Ba4Li3La4CuSe10O2 [P-1, No. 2] by ML-r2SCAN and r2SCAN+rVV10 => electronic permittivity 5.8
SrAgTe2(Te2) [P-1], (10-1) surface, from the bulk band edges by ML-HSE06 => ionization energy 4.8 eV